Machine-learning estimates, not calculations

estimated HSE run on HfSiO4 [I41/amd], As on O's site next to interstitial vanadium (V, which isn't a vacancy) (remark: shallow levels aren't counted) finished: transition level above valence band (-1/-2) = 6.3 eV
ML-HSE run on silicon, pair made of a vacancy and an interstitial Mn atom finished: binding energy (positive if they attract) (between neutral defects) = 3.11 eV
estimated HSE run on zinc selenide, pair made of the Se vacancy and an interstitial Cu atom (remark: shallow levels aren't counted) finished: transition level above valence band (+1/-1) = 2.06 eV
ML-estimated HSE run on rutile titanium dioxide, pair made of Mo on the Ti site and an interstitial Na atom finished: binding energy (positive if they attract) (Fermi level at mid-gap) = -0.02 eV
surrogate HSE run on 4H-silicon carbide, pair made of Cl on the Si site and S on the C site (remark: shallow levels aren't counted) finished: transition level above valence band (0/-1) = 2.69 eV
ML-HSE run on monoclinic ZrO2 [P21/c], B on Zr's site next to Ca on Zr's site finished: binding energy (positive if they attract) (B_Zr(0) + Ca_Zr(0) → B_Zr–Ca_Zr(0)) = 1.45 eV
ML-estimated HSE run on 2H-tungsten diselenide, pair made of O on the Se site and Sn on the W site finished: binding energy (positive if they attract) (O_Se(0) + Sn_W(0) → O_Se–Sn_W(0)) = 0.23 eV
ML-predicted HSE run on magnesium oxide, pair made of Ge on the Mg site and Ti on the Mg site finished: binding energy (positive if they attract) (Ge_Mg(0) + Ti_Mg(+1) → Ge_Mg–Ti_Mg(+1)) = 0.35 eV
estimated HSE run on monoclinic hafnia, pair made of F on the O site and La on the Hf site (remark: shallow levels aren't counted) finished: transition level above valence band (0/-2) = 5.6 eV
ML-predicted r²SCAN run on tantalum [Im-3m], migration of the Mg_Ta–V_Ta pair, bcc finished: migration barrier = 0.82 eV
surrogate HSE run on ordered Hf0.5Zr0.5O2 [Pc], pair made of Li on the Hf site and Sc on the Zr site, ordered alloy phase (remark: shallow levels aren't counted) finished: transition level above valence band (-1/-2) = 1.47 eV
ML-r²SCAN run on aluminum nitride, interstitial Pt diffusion, q = +2 finished: migration barrier = 1.68 eV
ML-HSE run on beta-Ga2O3 [C2/m], Ba on Ga's site next to Cl on O's site finished: binding energy (positive if they attract) (Fermi level at the conduction band's bottom) = 0.69 eV
surrogate HSE run on CuAu-I ordered InGaAs2 [P-4m2], Cu on In's site next to interstitial N, an ordered alloy finished: binding energy (positive if they attract) (Cu_In(-1) + N_i(+1) → Cu_In–N_i(0)) = 0.99 eV
ML-predicted HSE run on zinc oxide, pair made of Ag on the Zn site and C on the Zn site finished: binding energy (positive if they attract) (between neutral defects) = 2.4 eV
surrogate HSE run on gallium arsenide, pair made of Se on the As site and Si on the As site finished: binding energy (positive if they attract) (Se_As(+1) + Si_As(-1) → Se_As–Si_As(0)) = 0.28 eV